# Predictions of a model fitted to DFT for known or invented materials (not calculations)

- Rb₂Sc₂ZrS₆ [C2/m]: ML-r²SCAN+rVV10 shifted to the HSE06 gap Δn(589 nm) 0.28
- Ba₂CaAl₂P₄ [C2/m]: ML-r2SCAN meta-GGA largest frequency gap in the phonon band structure 16 1/cm
- Li2MnSnSe4 [I-4]: ML-r2SCAN meta-GGA energy advantage of parallel spin alignment over the best alternative arrangement -6 meV per magnetic atom
- Y₉Pt₅Ge₈ [Immm]: ML-r2SCAN meta-GGA imaginary part of the interband dielectric function at 1.5 eV 18.5
- trigonal Pr₂O₃(0001) with a cubic SrTl(110) overlayer: ML-r²SCAN+rVV10 interface dipole barrier 0.34 eV
- BaAgLaSe₂S [Cmcm]: ML-r2SCAN meta-GGA me* along c 1.15 m₀
- Rb₄CaPu₃O₈ [R3̄m]: ML-r²SCAN+U (remark: probably metallic, and in good metals electrons carry most of the heat) lower limit of lattice thermal conductivity 0.735 W/m·K
- ordered ScTe₀.₅Se₀.₅ [P4/mmm]: ML-r2SCAN meta-GGA imaginary part of the interband dielectric function at 1 eV 10.9
- Hf₃Co₂Si₄Ni₉P₁₂ [Pmm2]: ML-r2SCAN meta-GGA imaginary part of the interband dielectric function at 2 eV 19.1
- Zn₂InTaO₆ [R3]: ML-r2SCAN meta-GGA maximum thickness-shear electromechanical coupling coefficient k² 4.9 %
- ordered Al₂Se₂.₂₅S₀.₇₅ [P1̄], at 300 K: ML-r2SCAN meta-GGA lattice contribution to the thermal conductivity 2.99 W/m·K
- Na14Mn3Cr2F30 [P-6], (11-21) surface, from the bulk band edges: ML-r²SCAN+U electron affinity (EA) 3.89 eV
- BaSc₂C₂O [P4/mmm]: ML-r²SCAN+rVV10 A^U 0.69
- In₃Te₂Se₂ [R3̄m]: ML-r2SCAN meta-GGA bandwidth of hyperbolic dispersion 0.359 eV
- SiO(SO₃) [P2₁/c]: ML-r²SCAN + SOC valence-band spin-splitting constant 0.0000 eV Å
- PtCe₈ [I4/mmm]: ML-r2SCAN meta-GGA E_coh (SOC) 4.30 eV per atom